These calculated values have been blurred a little, so none is exact

Calculations on Te on As's site next to a vacancy of As in zinc-blende GaAs with approximate HSE06 (remark: the host may rearrange around Te_As–v_As(0); Te_As–v_As can rearrange into a lower defect; v_As can rearrange into a lower defect) yield a binding energy (positive if they attract) (between neutral defects) of 1.5 eV.
With approximate HSE06, we obtain for a complex of substitutional S on the N site and C occupying one N site at nearest-neighbour separation in wurtzite GaN a binding energy associated with C_N(0) + S_N(+1) → C_N–S_N(+1) of 0.19 eV.
Calculations on the complex formed by a Si vacancy and a vanadium-on-Si substitution in 4H-silicon carbide with approximate HSE06 (remark: vanadium_Si–v_Si can rearrange into a lower defect) yield an ε(-1/-2) − E$_{v}$ of 2.43 eV.
With approximate r2SCAN, we obtain for mobile interstitial P in the -1 charge state in monoclinic HfO2 a migration barrier (within the (1 0 0) plane) of 1.77 eV.
Calculations on the Ga vacancy adjacent to Ca on the Ga sublattice in β-Ga2O3 with approximate HSE06 (remark: Ca_Ga–v_Ga(-3) may not be converged; Ca_Ga–v_Ga can rearrange into a lower defect) yield a depth of the -1/-3 level below the CBM of 1.98 eV.
With approximate HSE06, we obtain for a nearest-neighbor pair of substitutional titanium on the zirconium sublattice and lanthanum in place of one zirconium atom in monoclinic ZrO2 a transition level above valence band (-1/-2) of 4.08 eV.
Calculations on the N_O-Si_Al complex in alpha-Al2O3 (R-3c) with approximate HSE06 yield a binding energy (attraction positive) for N_O(-1) + Si_Al(-1) → N_O–Si_Al(-2) of 0.52 eV.
Calculations on Sn on the Si site next to a V_Si vacancy in diamond cubic Si (Fd-3m) with approximate HSE06 yield a complex binding energy, Sn_Si(0) + v_Si(0) → Sn_Si–v_Si(0) of 1.05 eV.
Calculations on a vacant Zr site immediately neighbouring Ta occupying one Hf site in Hf0.5Zr0.5O2 in hafnia's polar orthorhombic form, with Hf and Zr in alternate (001) planes with approximate HSE06 (remark: Ta_Hf–v_Zr can rearrange into a lower defect; v_Zr can rearrange into a lower defect) yield a binding energy (positive if they attract) (Fermi level at mid-gap) of 1.32 eV.
With approximate HSE06, we obtain for F on O's site next to Sn on Si's site in α-quartz SiO2 a binding energy with the Fermi level at mid-gap of 1.01 eV.
With approximate HSE06, we obtain for sulfur on the nitrogen site in wurtzite AlN a transition level for +1/0 relative to the VBM of 5.23 eV.
Calculations on Ge vacancy in quartz-type GeO2 with approximate HSE06 (remark: v_Ge can rearrange into a lower defect) yield a 0/-2 ionization level above the VBM of 3.82 eV.
With approximate HSE06, we obtain for one B atom in place of a host Si atom with the B-on-Si substitution as its nearest neighbour in sinoite (Si2N2O) (remark: the host may rearrange around B_Si–B_Si(0)) a neutral binding energy of 1.35 eV.
Calculations on substitutional Re on the Mo sublattice paired with a vacancy on the Mo site in bulk 2H-MoS2 with approximate HSE06 (remark: the donor level of Re_Mo is probably too deep) yield a binding energy (positive if they attract) (Re_Mo(+1) + v_Mo(-1) → Re_Mo–v_Mo(0)) of 0.54 eV.
Calculations on P substituting for Si next to P replacing a Si atom in hafnon, HfSiO4 with approximate HSE06 (remark: some electrons of P_Si–P_Si(-4) may be the host's own; P_Si–P_Si(-4) may not be converged) yield a ε(-2/-4) above the valence band maximum of 6.64 eV.
Calculations on the 1NN complex of the Cd-on-In substitution with the O_P substitutional defect in zinc-blende InP with approximate HSE06 yield a binding energy (positive if they attract) (Fermi level at mid-gap) of 0.8 eV.
Calculations on silicon on the boron site next to a V_B vacancy in BN (F-43m) with approximate HSE06 yield a stabilization energy of the pair in Si_B(+1) + v_B(0) → Si_B–v_B(+1) of 0.54 eV.
Calculations on the F_O-V_Y complex in bixbyite Y2O3 with approximate HSE06 (remark: at or just beyond a band edge in HSE06) yield a (-2/-4) level measured from the valence band maximum of 5.98 eV.